Estimates from a network trained on simulations for real and hypothetical materials

With ML-r2SCAN, we obtain for BaSrZnGa in F-43m an estimated bandgap of 0.00 eV.
With ML-r²SCAN with HSE06 band edges, we obtain for a PdBi2/Ge (110) stack (remark: this method failed a lab check) a barrier height ΦBn of 0.63 eV.
Calculations on Sr0.5Pb0.5Hf0.75Sn0.25O3/Ba0.5Pb0.5SnO3 grown on LaSc0.5In0.5O3(001) with an ML model of a dielectric-dependent hybrid + SOC (remark: this method failed a lab check) yield a conduction band offset of Ba0.5Pb0.5SnO3 with respect to Sr0.5Pb0.5Hf0.75Sn0.25O3 of -2.02 eV.
With ML-r²SCAN+rVV10 on a learned potential's paths, we obtain for barium vacancy diffusion in barium disulfide in I4/mcm (ion charge: 2, path: the easiest) an E_mig of 0.95 eV.
With ML-r2SCAN, we obtain for the (1 1 0) surface plane of SnCuF4 in Cmc21 a surface energy σ of 0.25 J m-2.
Calculations on AgNbO3/SrZrO3 on SrZr0.75Hf0.25O3(001) with an ML model of a dielectric-dependent hybrid + SOC (remark: this method failed a lab check) yield a valence band offset of AgNbO3 with respect to SrZrO3 of 1.24 eV.
With ML-r2SCAN, we obtain for amorphous W42Ti6Zr5B47 (at.%) (remark: a learned potential made the glass; the modulus is about 15% above a fully relaxed glass's) a Young's modulus of elasticity of 292 GPa.
Calculations on a HfTe2 contact to MoSi2N4 monolayer with ML-r²SCAN+rVV10 yield a work per unit area to rigidly separate the interface of 0.27 J m-2.
Calculations on a-SiO2/a-HfO2 (oxide layer: 75% In + 25% Ba) with ML-r2SCAN (remark: a learned potential made the glass; this method failed a lab check; the HfO2 is largely crystalline) yield a threshold-voltage change (ΔVTH) of -0.603 V.
Calculations on Zn3GeSe5 in P1 with ML-r²SCAN+rVV10 yield a shear modulus of 26.1 GPa.
Calculations on AgGa4Al4 in Cm with ML-r2SCAN yield a ΔHf of 0.10 eV/atom.
Calculations on Rb4IrO4 in C2/m with ML-r2SCAN (remark: without LO-TO splitting) yield a highest optical phonon frequency at Γ of 694 cm^-1.